Surrogate-model predictions

compound; symmetry; case; theory; remark; result
anatase TiO2; I41/amd; Se_O substitution beside niobium substituting for titanium; ML-HSE06; shallow levels aren't counted; ε(+5/+3) − E_V 1.49 eV
bulk 2H-MoS2; -; Re on Mo's site next to interstitial Cr; ML-HSE06; shallow levels aren't counted; transition level above valence band (+1/0) 1.34 eV
InGaZnO4; P2/m; Nb on In's site next to a vacancy of Ga, an ordered alloy; estimated HSE06; shallow levels aren't counted; thermodynamic 0/-1 level above the valence band 1.17 eV
zinc-blende ZnS; -; one B atom in place of a host Zn atom with substitutional Ag on the Zn site as its nearest neighbour; ML-HSE06; shallow levels aren't counted; transition level for +1/0 relative to the VBM 0.32 eV
diamond cubic Si; Fd-3m; one Mn atom in an interstitial position directly beside an extra Ni atom between lattice sites; ML-HSE06; shallow levels aren't counted; ε(+1/0) referenced to the valence band edge 0.94 eV
monoclinic Ga2O3; -; nearest-neighbour pair of the N_O substitutional defect and one C atom in an interstitial position; ML-predicted HSE06; shallow levels aren't counted; energy of the +1/0 transition above the valence band top 3.46 eV
wurtzite GaN; P63mc; manganese at a gallium site next to substitutional niobium on the gallium sublattice; ML-HSE06; shallow levels aren't counted; transition level for +2/+1 relative to the VBM 0.71 eV
α-Al2O3; R-3c; C at a site normally held by O with one Te atom in place of a host O atom as its nearest neighbour; ML-predicted HSE06; shallow levels aren't counted; energy of the -1/-2 transition above the valence band top 5.25 eV
HfSiO4; I41/amd; one Zn atom in place of a host Hf atom as a nearest neighbour of As substituting for O; ML-predicted HSE06; shallow levels aren't counted; position of the 0/-1 level above the VBM 2.79 eV
wurtzite AlN; P63mc; Mn atom occupying an Al site paired with Zr at an Al site; ML-estimated HSE06; shallow levels aren't counted; ε(+2/+1) referenced to the valence band edge 0.77 eV
zinc-blende BAs; -; interstitial H next to interstitial N; ML-estimated HSE06; shallow levels aren't counted; energy of the 0/-1 transition above the valence band top 1.81 eV
rutile SnO2; P42/mnm; nearest-neighbor pair of lithium on the tin site and boron substituting for tin; ML-estimated HSE06; shallow levels aren't counted; transition level above valence band (+2/+1) 0.26 eV
HfZrO4; Pc; single Cr interstitial and a single Fe interstitial side by side, an ordered alloy; ML-HSE06; shallow levels aren't counted; thermodynamic charge transition level (+4/+3) from the valence band 2.35 eV
tetragonal SrTiO3; -; first-neighbour pair formed by Sn substituting for Sr and a single Ca atom replacing Ti; ML-HSE06; shallow levels aren't counted; ε(+1/0) above the valence band maximum 0.55 eV
monoclinic ZrO2; -; In replacing a Zr atom next to an extra, interstitial Cu atom; surrogate HSE06; shallow levels aren't counted; ε(0/-2) above the valence band maximum 4.77 eV
zinc-blende GaP; -; interstitial K beside Se in place of one P atom; surrogate HSE06; shallow levels aren't counted; ε(+2/0) − E_V 2.11 eV
wurtzite ZnO; -; N at a site normally held by O next to S substituting for O; ML-estimated HSE06; shallow levels aren't counted; E(0/-1) − E_VBM 1.61 eV
4H-SiC; P63mc; single Si vacancy as a nearest neighbour of the P-on-Si substitution; estimated HSE06; shallow levels aren't counted; transition level above valence band (0/-1) 1.85 eV
polar orthorhombic HfO2; -; one Na atom in an interstitial position and the H interstitial on neighbouring sites; ML-estimated HSE06; shallow levels aren't counted; +2/0 ionization level above the VBM 3.8 eV
cubic GaAs; -; As on Ga's site next to Sn on Ga's site; ML-predicted HSE06; shallow levels aren't counted; ε(+2/+1) − E_V 0.49 eV
rutile GeO2; P42/mnm; Ga_Ge-F_i pair; ML-estimated HSE06; shallow levels aren't counted; 0/-1 level relative to the VBM 0.91 eV
ZnTe; F-43m; Ni at a site normally held by Zn in the first coordination shell of P occupying one Te site; estimated HSE06; shallow levels aren't counted; thermodynamic charge transition level (-2/-3) from the valence band 2.17 eV
2H-WS2; -; Hf on W's site next to interstitial C; ML-estimated HSE06; shallow levels aren't counted; ε(0/-1) above the valence band maximum 1.27 eV
diamond; -; interstitial N paired with a single K interstitial at nearest-neighbour distance; ML-estimated HSE06; shallow levels aren't counted; +1/0 level, VBM-referenced 1.83 eV
alpha-quartz SiO2; -; first-neighbour pair formed by substitutional B on the Si site and one Fe atom in place of a host Si atom; ML-estimated HSE06; shallow levels aren't counted; ε(0/-1) above the valence band maximum 2.29 eV
c-In2O3; -; complex of a single Si atom replacing In and a single Ni interstitial at nearest-neighbour separation; ML-predicted HSE06; shallow levels aren't counted; transition level above valence band (+3/+2) 1.83 eV
A-type La2O3; -; Sr on La's site next to Zn on La's site; ML-estimated HSE06; shallow levels aren't counted; thermodynamic +1/0 level above the valence band 0.69 eV
β-Si3N4; -; Se_N substitutional defect directly beside substitutional Hf on the Si site; surrogate HSE06; shallow levels aren't counted; -2/-3 level relative to the VBM 5.53 eV
α-SnO; P4/nmm; P in place of one O atom paired with Sn on the O site; ML-predicted HSE06; shallow levels aren't counted; position of the +3/+1 level above the VBM 0.41 eV
zinc-blende ZnSe; -; complex of silicon replacing a selenium atom and silicon on the zinc site; ML-HSE06; shallow levels aren't counted; transition level for +1/0 relative to the VBM 0.69 eV
bulk hexagonal BN; -; B on N's site next to interstitial Fe; ML-HSE06; shallow levels aren't counted; location of ε(-1/-2) above the valence band edge 5.53 eV
bixbyite Sc2O3; -; interstitial K atom and a vacancy on the Sc sublattice side by side; ML-predicted HSE06; shallow levels aren't counted; thermodynamic charge transition level (+1/-2) from the valence band 1.48 eV